Within ML-r2SCAN, YGd4S5 in Immm is found to have a bulk modulus B of 96 GPa.
LaGaV2O8 in P-3m1 was studied in ML-r2SCAN, where its bulk modulus B equals 116 GPa.
Within ML-r2SCAN, In2SiF6 in P4mm is found to have a bulk modulus B of 18 GPa.
Within ML-r2SCAN, Ca6Pd6P17 in I-43m is found to have a bulk modulus B of 87 GPa.
Within ML-r2SCAN, Mg2Zn6Ge4Ir3Rh in P3m1 is found to have a bulk modulus B of 133 GPa.
Within ML-r2SCAN, ZrZn3 in I4mm is found to have a bulk modulus B of 106 GPa.
Ti7InSn7C in Pnma was studied in ML-LDA, where its bulk modulus B equals 109 GPa.
CaYErInAu4 in P-3m1 was studied in ML-r2SCAN, where its bulk modulus B equals 85 GPa.
Within ML-r2SCAN, Ti2Nb3GaBi6O22 in Pban is found to have a bulk modulus B of 111 GPa.
Within ML-r2SCAN, Mg15Be14TlFe7Pd2 in P31m is found to have a bulk modulus B of 74 GPa.
BaGa2Si2O8 in P21/c was studied in ML-LDA, where its bulk modulus B equals 74 GPa.
Within ML-r2SCAN, Ti16In12Fe3Mo in P-62m is found to have a bulk modulus B of 104 GPa.
Mo3BiPO in P21/m was studied in ML-r2SCAN+rVV10, where its bulk modulus B equals 99 GPa.
Within ML-r2SCAN, AcPt in P63/mmc is found to have a bulk modulus B of 76 GPa.
Within ML-r2SCAN, Y5Sc5Sn6 in Amm2 is found to have a bulk modulus B of 72 GPa.
ReAl2 in P6222 was studied in ML-r2SCAN, where its bulk modulus B equals 192 GPa.